Machine-learning estimates, not calculations

crystal; functional; ideal work of separation [J m⁻²]
Ag3Sn(100) [Pmmn] on Pt(100) [Fm-3m]; ML-predicted r2SCAN+rVV10; 3.25